Estimated by a model fitted to DFT

Formula	Method	Interfacial work of separation [J m⁻²]
Sb(0001)/LaNi2(111) interface	surrogate r2SCAN+rVV10	1.7